* a-Te-Ge-Sb-Si (24 at.% Ge, 15 at.% Sb and 11 at.% Si, balance Te): an ML model of a learned potential density 5.18 g/cm³
* amorphous silicon lanthanum yttrium oxide (La/(Si+La+Y) = 0.29, Y/(Si+La+Y) = 0.09): an ML model of a learned potential density 3.81 g/cm³
* amorphous Si94Nd6 oxynitride with 39% N: an ML model of a learned potential density 2.89 g/cm³
* a-S-As-Sb (16 at.% As and 9 at.% Sb, balance S): an ML model of a learned potential density 2.86 g/cm³
* a-SiAlYON (28.6 at.% Si, 7.4 at.% Al, 3.1 at.% Y, 36.5 at.% O and 24.3 at.% N): an ML model of a learned potential density 2.95 g/cm³
* a-Se-Sb-S (35 at.% Sb and 16 at.% S, balance Se): an ML model of a learned potential density 4.90 g/cm³
* amorphous Ta37Si36Sr27 oxynitride with 23% N: an ML model of a learned potential density 5.25 g/cm³
* a-Ge-Te-Se-Sb (37 at.% Te, 16 at.% Se and 10 at.% Sb, balance Ge): an ML model of a learned potential density 5.33 g/cm³
* a-SiTaAlON (16.9 at.% Si, 10.8 at.% Ta, 8.3 at.% Al, 45.4 at.% O and 18.6 at.% N): an ML model of a learned potential density 4.42 g/cm³
* a-SiYAlTiON (22.2 at.% Si, 9.4 at.% Y, 6.2 at.% Al, 1.2 at.% Ti, 42.7 at.% O and 18.3 at.% N): an ML model of a learned potential density 3.40 g/cm³
* amorphous Sb67Sc33 oxide: an ML model of a learned potential density 4.31 g/cm³
* a-S-As (22 at.% As, balance S): an ML model of a learned potential density 2.50 g/cm³